- film of Ag2ZnSnS4(001) (I-42m) on SrMg2N2(10-11) (P-3m1): ML-r²SCAN+rVV10 (remark: this method failed a lab check) work of separation 0.96 J/m²
- β-Ga1.25Al0.75O3/β-Ga0.75Al1.25O3, pseudomorphic on β-Al0.5In0.25Ga1.25O3(001): an ML model of a dielectric-dependent hybrid+SOC (remark: this method failed a lab check) electron barrier from the first layer into the second 0.46 eV
- Li3B2VO6 [C2/m]: ML-r²SCAN+U hole mass 10.6 m_e
- Cd3SeS2 [P-3m1], (10-12) surface: ML-DFT (r2SCAN) surface energy 0.35 J/m2
- Mo3In on an amorphous Al2O3 substrate: ML-DFT (r2SCAN) (remark: a learned potential made the glass) unrelaxed work of separation 0.80 J/m²
- P63/mmc Zr(10-10) on Pmn21 AgCd2GaS4(010): ML-r²SCAN+rVV10 with HSE06 band edges (remark: this method failed a lab check) electron barrier 0.36 eV
- Zr5B3P92 glass: ML-DFT (r2SCAN) (remark: a learned potential made the glass) formation energy -0.09 eV/atom
- V3S [Pm-3n], (110) surface: ML-RPBE adsorption energy of OH by RPBE -1.91 eV
- PaLaSe4 [Cmce]: ML-GW (G0W0 from r²SCAN) predicted band gap 1.28 eV
- Si0.63Mg0.37O1.106N0.349 glass: ML-DFT (r2SCAN) (remark: a learned potential made the glass) formation energy -2.43 eV/atom
- Pb2MgSe4 (2L): ML-r²SCAN+rVV10 (remark: this method failed a lab check) work of separation 0.338 J/m²
- NdCuAl3 [I4mm]: ML-DFT (r2SCAN) plasma frequency 4.52 eV
- bismuth disulfide (BiS2) [C2/m], nitrogen substitutional on sulfur (N_S): ML-hybrid DFT (HSE06) (remark: further charges may be stable) transition level above valence band (+1/0) 0.36 eV
- YZn(110) (Pm-3m) on top of Ca3PN(100) (Pm-3m), fit 4: ML-r²SCAN+rVV10 with HSE06 band edges (remark: this method failed a lab check) electron barrier 0.86 eV
- MnPbCs2I6 [P-3m1]: ML-r²SCAN+U+rVV10 predicted band gap 2.75 eV
- CoSi2(110)/monolayer Bi2Se3 junction: ML-r²SCAN+rVV10 with HSE06 band edges (remark: this method failed a lab check) electron barrier -0.61 eV
- Si19Sb19Te62 glass: ML-r²SCAN+rVV10 (remark: a learned potential made the glass) Young's modulus 18.1 GPa
- (GeO2)0.88(TiO2)0.07(SiO2)0.05 glass: ML-r²SCAN+rVV10 (remark: a learned potential made the glass) density 3.50 g/cm³
- C6H11Cl5OZr [P-1], neutral vacancy on the oxygen sublattice (V_O), O-rich conditions: ML-r²SCAN+rVV10 defect formation energy 3.74 eV
- Zn(0001) on Ga2O3(0001) (corundum structure): ML-r²SCAN+rVV10 with HSE06 band edges electron barrier 1.34 eV
- Si0.66Ti0.15Sr0.14Mg0.05O1.678N0.088 glass: an ML model of a learned potential density 2.81 g/cm³
- AgLaSrS3 [C2/m]: ML-DFT (r2SCAN) hole mass 0.81 m_e
- Pd2SnIn4Ti15Sr [R3], (0001) surface: ML-DFT (r2SCAN) work function 3.15 eV
- IrO2(110) (P42/mnm) on top of NaYS2(0001) (R-3m): ML-r²SCAN+rVV10 with HSE06 band edges (remark: this method failed a lab check) electron barrier 2.68 eV
- Si2TaReO4 [P-3m1]: ML-DFT (r2SCAN) bulk modulus 218 GPa
- H in the Pt matrix (T = 900 K): ML-DFT (r2SCAN) free energy of segregation to grain boundaries -0.11 eV
- ScPdLaSe3 [P21/m]: ML-DFT (r2SCAN) energy of formation -1.75 eV/atom
- Ni9Co7Mn6Th3P6 [C2/c]: ML-DFT (r2SCAN) shear modulus 83 GPa
- (In2O3)0.7(La2O3)0.17(Ga2O3)0.13 glass: ML-r²SCAN+rVV10 (remark: a learned potential made the glass) Young's modulus 100 GPa
- Sn(101)/monolayer GaS junction: ML-r²SCAN+rVV10 unrelaxed work of separation 0.27 J/m²
- SnMg2P2Se [I-4m2], (114) surface: ML-r²SCAN+rVV10 surface energy 0.84 J/m2
- Ni2Y3Ca3S12 [P4/mbm], (210) surface: ML-DFT (r2SCAN) work function 4.96 eV